## CdHg2MgSe4 (I-42m, #121)
ML-r2SCAN results
electron effective mass: 0.078 electron masses

## C10H8Al2N4O14S (C2/c, #15)
ML-r2SCAN+rVV10 results
electron effective mass: 11.2 electron masses

## Ga2ZnTiSc2Ca2O11 (P-1, #2)
ML-r2SCAN+rVV10 results
electron effective mass: 3.3 electron masses

## TiKF5 (C2/c, #15)
ML-r2SCAN results
electron effective mass: 12.6 electron masses

## NaMgPSO3·9H2O (P21, #4)
ML-r2SCAN+rVV10 results
electron effective mass: 0.54 electron masses

## Ag2InAlTe4 (I-42m)
ML-r2SCAN+rVV10 results
electron effective mass: 0.105 electron masses

## Y11W12SbO48 (Cm)
ML-r2SCAN+U results
electron effective mass: 4.9 electron masses

## C5H3CoN8NaO2 (C2/c, #15)
ML-r2SCAN+rVV10 results
electron effective mass: 23.0 electron masses